Surrogate-model predictions

When SrAg5(0001) on Ti2O3(0001) is calculated with ML-r²SCAN+rVV10, the work of separation is 1.5 J/m².
We ran ML-r²SCAN+rVV10 on MnO(100) on SnF3(100) and found that its work of separation is 0.8 J/m².
We ran ML-r²SCAN+rVV10 on a Na(110)/BeAl2O4(101) stack (remark: this method failed a lab check: a work of adhesion's change between two substrates) and found that its work of separation is 0.9 J/m².
We ran ML-r²SCAN+rVV10 on SrO(100) on MgSc2S4(100) and found that its work of separation is 0.8 J/m².